Surrogate-model predictions

a Pr₂O₂Te(103)/BaTe₃(100) junction was studied in ML-predicted r²SCAN+rVV10, where its work of separation equals 0.61 J/m².
I4mm BaSrTi2O6(110) [perovskite (100)] on Fddd RuAl2(001) was studied in ML-predicted r²SCAN+rVV10, where its work of separation equals 1.55 J/m².
Within ML-predicted r²SCAN+rVV10, P4/mmm CoPt(001) on Fm-3m LaMg3(100) is found to have a work of separation of 3.44 J/m².
Within ML-predicted r²SCAN+rVV10, Fm-3m Al(100) on F-43m GaSb(110) (remark: this method failed a lab check: work of separation) is found to have a work of separation of 0.95 J/m².
Within ML-predicted r²SCAN+rVV10, a SrPd₂(100)/KMgF₃(110) junction (remark: this method failed a lab check: work of separation) is found to have a work of separation of 0.72 J/m².
a Ti₅Si₃(101̄1)/Ni₂Si(101) junction was studied in ML-predicted r²SCAN+rVV10, where its work of separation equals 4.38 J/m².
Within ML-predicted r²SCAN+rVV10, HfSi(111) covered by Os(0001) (remark: this method has passed no lab check, and failed one on pairs that react) is found to have a work of separation of 4.16 J/m².
Within ML-predicted r²SCAN+rVV10, Fm-3m RbBr(100) on P4/mmm K2PtCl4(001) is found to have a work of separation of 0.21 J/m².
Within ML-predicted r²SCAN+rVV10, a NbC(100)/Pd₃S(001) junction is found to have a work of separation of 2.2 J/m².
P21/m TaS3(10-1) on Pm-3n Mo3Ge(110) was studied in ML-predicted r²SCAN+rVV10, where its work of separation equals 2.33 J/m².
Within ML-predicted r²SCAN+rVV10, a SeO₂(100)/AgAlS₂(110) junction is found to have a work of separation of 0.56 J/m².
Within ML-predicted r²SCAN+rVV10, a KMgF₃(100)/AgCl(100) junction is found to have a work of separation of 0.69 J/m².
Within ML-predicted r²SCAN+rVV10, a LaNi₂(110)/MnBi(101̄0) junction is found to have a work of separation of 1.96 J/m².
a TaS₃(102̄)/NaYS₂(0001) junction was studied in ML-predicted r²SCAN+rVV10 (remark: this method failed a lab check: work of separation), where its work of separation equals 0.31 J/m².
Within ML-predicted r²SCAN+rVV10, R-3c GaF3(0001) on P-1 In4Sn3O12(001) is found to have a work of separation of 1.39 J/m².
Within ML-predicted r²SCAN+rVV10, a ThIr₅(0001)/YH₂(110) junction is found to have a work of separation of 3.39 J/m².
Within ML-predicted r²SCAN+rVV10, P63/mmc Zn(0001) on Pm-3m YbHg(111) is found to have a work of separation of 1.58 J/m².
Within ML-predicted r²SCAN+rVV10, KTaO₃(110) covered by TiN(001) (remark: this method failed a lab check: a work of adhesion's change between two substrates) is found to have a work of separation of 1.1 J/m².
Within ML-predicted r²SCAN+rVV10, Fd-3m Si(110) on P-4m2 HgCdTe2(100) [zincblende (110)] is found to have a work of separation of 1.45 J/m².
a Sn(100)/YF₃(010) junction was studied in ML-predicted r²SCAN+rVV10 (remark: this method failed a lab check: work of separation), where its work of separation equals 0.26 J/m².
I-42m Cu2ZnGeS4(110) on R-3m SrZrN2(10-14) was studied in ML-predicted r²SCAN+rVV10, where its work of separation equals 1.05 J/m².
Within ML-predicted r²SCAN+rVV10, a CoAl(110)/Hf(0001) junction is found to have a work of separation of 4.41 J/m².
Within ML-predicted r²SCAN+rVV10, I-42m Cu2CdSnS4(001) on Fm-3m TbN(100) is found to have a work of separation of 1.04 J/m².
a GdNbO₄(010)/MgGeAs₂(100) junction was studied in ML-predicted r²SCAN+rVV10, where its work of separation equals 0.64 J/m².
Pm-3m Ni3Ge(111) on P-3c1 Mg4Ta2O9(0001) was studied in ML-predicted r²SCAN+rVV10 (remark: this method failed a lab check: work of separation), where its work of separation equals 0.85 J/m².
Within ML-predicted r²SCAN+rVV10, P63mc ZnO(0001)B on Pmc21 InGaN2(010) [wurtzite (10-10)] is found to have a work of separation of 2.4 J/m².
a tetragonal BaTiO₃(110)/BaSnO₃(100) junction was studied in ML-predicted r²SCAN+rVV10, where its work of separation equals 1.87 J/m².
a Mo₂B(001)/TbZn(100) junction was studied in ML-predicted r²SCAN+rVV10, where its work of separation equals 3.93 J/m².
Within ML-predicted r²SCAN+rVV10, a Pd(110)/Bi₂Al₄O₉(001) junction (remark: this method failed a lab check: work of separation) is found to have a work of separation of 0.96 J/m².
a hexagonal NbN(101̄0)/Te₄O₉(0001) junction was studied in ML-predicted r²SCAN+rVV10 (remark: this method failed a lab check: work of separation), where its work of separation equals 0.44 J/m².
a Hf₂Ge(211)/Ti₂GaN(0001) junction was studied in ML-predicted r²SCAN+rVV10, where its work of separation equals 4.12 J/m².
Within ML-predicted r²SCAN+rVV10, Fm-3m NdTe(100) on P4/mbm Nb3B2(100) is found to have a work of separation of 2.16 J/m².